At the ML-r2SCAN+rVV10 level, a (11-20) slab of CsSnCl3 (R3m, no. 160) (from the bulk band edges) shows a VBM depth below vacuum of 5.11 eV.
At the ML-r2SCAN+rVV10 level, V2PS10 (P2_12_12, no. 18) (remark: without LO-TO splitting) shows a highest Γ-point phonon frequency of 631 cm-1.
According to ML-HSE06+SOC, a cadmium telluride/Cd0.8125Mg0.1875Se0.25Te0.75 heterostructure (substrate: Zn0.25Mg0.75Te(001)) (remark: this method failed a lab check) has a conduction band offset ΔE_c (positive if lower in the first layer) of -0.09 eV.
At the ML-r2SCAN+rVV10 level, a (211) slab of NaCa3SbRu3O16 (P23, no. 195) shows a VBM depth below vacuum of 5.87 eV.
At the ML model of a learned potential level, a-As25Se66S9 shows a volumetric mass density of 4.02 g/cc.
At the ML-r2SCAN+rVV10 level, Ti26H24CoN10O4Se4 (P-1, no. 2) shows an estimated band gap of 0.00 eV.
At the ML-r2SCAN+rVV10 level, the (0001) surface of RbGdS2 (R-3m) (from the bulk band edges) shows a VBM depth below vacuum of 1.94 eV.
According to ML-r2SCAN with HSE06 band edges, the TaMoN–gallium antimonide (001) interface (remark: this method failed a lab check) has an n-type barrier height of 0.39 eV.
According to ML-HSE06 hybrid DFT, a N dopant on an O site in BiAs3O9 (P2_1/m, no. 11) (remark: further charges may be stable) has a (0/-1) CTL above the VBM of 1.61 eV.
At the ML-r2SCAN meta-GGA level, Zr4InAg (I-4m2, no. 119) shows an electrical resistivity at 300 K of 55 μΩ cm.
According to ML-r2SCAN meta-GGA, Ti3Si2Al3 (Immm, no. 71) has a plasma energy of 3.27 eV.
At the ML-HSE06+SOC level, an In0.125Al0.875As0.375P0.625/AlGaAs (87.5% Al) heterostructure (substrate: GaAs(001)) (remark: this method failed a lab check) shows a valence band offset ΔE_v (positive if lower in the second layer) of -0.23 eV.